Surrogate-model predictions

Task: estimate the ML-predicted r2SCAN result for Sn hopping via vacancies in SiC (P63mc) (4H, on Si's site, paired with a vacancy of Si, charge -1).
Answer: rate-limiting migration barrier 3.67 eV

Q: What does estimated r2SCAN give for interstitially diffusing Mn in charge state +1 in Si3N4 (P63/m) (β-phase)?
A: The migration energy is 0.19 eV.

Q: What does surrogate r2SCAN give for interstitial platinum diffusion in GaSb (F-43m) (zinc-blende, charge 0)?
A: The rate-limiting migration barrier is 0.51 eV.

Q: What does ML-predicted r2SCAN give for Mn_In–V_In pair with charge -2 in In2O3 (Ia-3) (bixbyite)?
A: The long-range migration barrier is 2.24 eV.

Q: What does ML-predicted r²SCAN give for vanadium hopping between interstitial positions in zinc-blende AlAs (1+ charge state)?
A: The migration barrier is 1.23 eV.

Q: What does estimated HSE06 give for interstitial F diffusion in GaP (F-43m) (zinc-blende, charge +1)?
A: The kinetic barrier to long-range diffusion is 1.89 eV.

Task: estimate the ML-predicted r2SCAN result for migration of interstitial Lu in AlN (P63mc) (wurtzite, charge +3).
Answer: migration energy 1.78 eV

Task: estimate the ML-predicted r2SCAN result for interstitially diffusing B in charge state -1 in Ga2O3 (C2/m) (β-phase).
Answer: rate-limiting migration barrier 1.6 eV

Task: estimate the ML-r2SCAN result for W on interstitial sites in charge state +4 in litharge-type SnO.
Answer: migration barrier 1.38 eV

Q: What does ML-predicted r2SCAN give for Te-site O with an adjacent Te vacancy [0] in CdTe (zinc-blende)?
A: The migration energy is 1.69 eV.

Q: What does ML-r2SCAN give for Al_i [+3] in zinc-blende ZnS?
A: The kinetic barrier to long-range diffusion is 1.63 eV.

Task: estimate the ML-r2SCAN result for interstitial Ti [+2] in bulk 2H-WSe2.
Answer: rate-limiting migration barrier 1.49 eV

Task: estimate the surrogate HSE06 result for Fe substituting Hf and migrating via a Hf vacancy with charge 0 in monoclinic HfO2.
Answer: kinetic barrier to long-range diffusion 3.11 eV

Task: estimate the ML-predicted HSE06 result for the interstitial Fe atom in the 0 charge state in Al2O3 (θ-phase).
Answer: migration energy 0.14 eV

Q: What does ML-estimated r2SCAN give for As interstitial [+5] in GeO2 (rutile)?
A: The long-range migration barrier is 1.22 eV.

Q: What does ML-HSE06 give for interstitial Mo diffusion in TiO2 (P42/mnm) (rutile, charge +4)?
A: The diffusion barrier is 1.67 eV.

Q: What does estimated r2SCAN give for S_Te + V_Te complex carrying total charge +1 in ZnTe (zinc-blende)?
A: The migration barrier is 1.72 eV.

Task: estimate the estimated r2SCAN result for diffusing P interstitials in charge state +5 in BeO (P63mc) (wurtzite).
Answer: migration barrier 3.66 eV

Q: What does ML-estimated HSE06 give for interstitial I atoms carrying total charge +3 in Sc2O3 (Ia-3) (bixbyite)?
A: The energy barrier for diffusion (excluding formation) is 2.1 eV.

Task: estimate the estimated r2SCAN result for Mo on Zr moving with a neighbouring V_Zr in charge state -2 in ZrO2 (monoclinic).
Answer: migration barrier 3.1 eV

Q: What does estimated r2SCAN give for vacancy-mediated sulfur diffusion in TiC (Fm-3m) (rock-salt, on C's site, paired with a vacancy of C)?
A: The energy barrier for diffusion (excluding formation) is 4.26 eV.

Q: What does ML-estimated r2SCAN give for the +1 state of In on interstitial sites in wurtzite ZnO?
A: The migration barrier is 0.77 eV.

Q: What does ML-predicted r2SCAN give for substitutional Pt on the N sublattice diffusing with a N vacancy in TaN (P-6m2) (WC-type)?
A: The migration enthalpy is 4.99 eV.

Task: estimate the surrogate r2SCAN result for Re_Ga with a neighbouring V_Ga in the -2 charge state in wurtzite GaN.
Answer: migration barrier 2.7 eV